Machine-learning estimates, not calculations

ML-predicted r2SCAN+rVV10 run on P4/mmm CoPt(100) on Fm-3m HoS(100) finished: work of separation per unit area = 2.72 J m-2
ML-predicted r2SCAN+rVV10 run on P63/mmc Ta2AlC(0001) on I4/mcm TiSb2(112) finished: work of separation per unit area = 3.78 J m-2